Surrogate-model predictions

[ML-estimated HSE06] diamond cubic Si (space group Fd-3m), one S atom in place of a host Si atom next to B substituting for Si: complex binding energy, B_Si(-1) + S_Si(+1) → B_Si–S_Si(0) = 0.5 eV
[estimated HSE06] 2H-WSe2 (space group P63/mmc), Al on W's site next to interstitial Co: complex binding energy, Al_W(-2) + Co_i(+1) → Al_W–Co_i(-1) = 1.11 eV
[ML-HSE06] monoclinic HfO2, single Be atom replacing Hf next to an extra Li atom between lattice sites (remark: shallow levels aren't counted): charge transition level (+1/-1) below the conduction band minimum = 4.55 eV
[ML-estimated HSE06] cubic diamond (C), Sb_C substitutional defect and S substituting for C side by side: pair binding energy (S_C(0) + Sb_C(+1) → S_C–Sb_C(+1)) = 0.3 eV
[surrogate HSE06] theta-Al2O3 (space group C2/m), Se_O-K_i pair (remark: shallow levels aren't counted): +1/-1 charge-state transition energy above the VBM = 6.14 eV
[ML-predicted HSE06] 2H-WS2 (space group P63/mmc), interstitial Fe atom with the W_i defect as its nearest neighbour: binding energy for Fe_i(+1) + W_i(0) → Fe_i–W_i(+1) = 0.89 eV
[surrogate HSE06] A-type La2O3, B_La-Na_i complex: binding energy (positive if they attract) (between neutral defects) = 1.16 eV
[surrogate HSE06] rutile SnO2 (space group P42/mnm), Fe_Sn-Ga_Sn complex: binding energy associated with Fe_Sn(+1) + Ga_Sn(-1) → Fe_Sn–Ga_Sn(0) = 0.59 eV